Q: What does ML-r2SCAN+rVV10 give for cubic CdSe(110)/hexagonal CaP(10-10) (remark: this method failed a lab check)?
A: The work of separation is 1.15 J/m².

Task: estimate the ML-r2SCAN+rVV10 result for Pnma LaYO3(100) on Pca21 HfO2(100) (remark: this method failed a lab check).
Answer: work of separation 2.43 J/m²

Task: estimate the ML-r2SCAN+rVV10 result for monoclinic NbSb2(001)/hexagonal GdInO3(11-20) (remark: this method failed a lab check).
Answer: work of separation 2.05 J/m²

Task: estimate the ML-r2SCAN+rVV10 result for tetragonal LaCuOSe(100)/hcp Os(0001) (remark: this method failed a lab check).
Answer: work of separation 1.80 J/m²